A fitted model's guesses for possibly hypothetical materials.

Within ML-r2SCAN with HSE06's shift, amorphous Sb19Ge10Te43Se28 (remark: a learned potential made the glass; this method failed a lab check) is found to have an estimated Tauc gap of 0.87 eV.

non-crystalline Si₁₈.₂Ti₉.₁Nb₅.₂O₆₇.₅ was studied in ML-r2SCAN with HSE06's shift (remark: a learned potential made the glass; this method failed a lab check), where its estimated Tauc gap equals 4.61 eV.

non-crystalline P₂₄Ti₅.₃O₇₀.₇ was studied in ML-r2SCAN with HSE06's shift (remark: a learned potential made the glass; this method failed a lab check), where its estimated Tauc gap equals 4.24 eV.

non-crystalline antimony-tellurium-selenium (53 at.% Sb, 40 at.% Te and 7 at.% Se) was studied in ML-r2SCAN with HSE06's shift (remark: a learned potential made the glass; this method failed a lab check), where its estimated Tauc gap equals 0.47 eV.

Within ML-r2SCAN with HSE06's shift, non-crystalline Ta₁₆.₅Ca₁₅.₅Nb₃.₂O₆₄.₈ (remark: a learned potential made the glass; this method failed a lab check) is found to have an estimated Tauc gap of 4.87 eV.

Within ML-r2SCAN with HSE06's shift, amorphous Si69Zr19K12 oxide (remark: a learned potential made the glass; this method failed a lab check) is found to have an estimated Tauc gap of 5.96 eV.

Within ML-r2SCAN with HSE06's shift, non-crystalline germanium-tellurium-selenium (26 at.% Ge, 44 at.% Te and 30 at.% Se) (remark: a learned potential made the glass; this method failed a lab check) is found to have an estimated Tauc gap of 0.88 eV.

Within ML-r2SCAN with HSE06's shift, non-crystalline lead-germanium-selenium (22 at.% Pb, 6 at.% Ge and 72 at.% Se) (remark: a learned potential made the glass; this method failed a lab check) is found to have an estimated Tauc gap of 1.22 eV.

Within ML-r2SCAN with HSE06's shift, non-crystalline Si₂₇.₅Ca₁₁.₈O₄₈.₆N₁₂.₁ (remark: a learned potential made the glass; this method failed a lab check) is found to have an estimated Tauc gap of 5.68 eV.

Within ML-r2SCAN with HSE06's shift, amorphous Ga79B9Co8Zr4 oxynitride with 40% N (remark: a learned potential made the glass; this method failed a lab check) is found to have an estimated Tauc gap of 3.08 eV.

non-crystalline indium-arsenic-selenium (32 at.% In, 16 at.% As and 52 at.% Se) was studied in ML-r2SCAN with HSE06's shift (remark: a learned potential made the glass; this method failed a lab check), where its estimated Tauc gap equals 1.22 eV.

non-crystalline gallium-silicon-tellurium (58 at.% Ga, 11 at.% Si and 31 at.% Te) was studied in ML-r2SCAN with HSE06's shift (remark: a learned potential made the glass; this method failed a lab check), where its estimated Tauc gap equals 0.77 eV.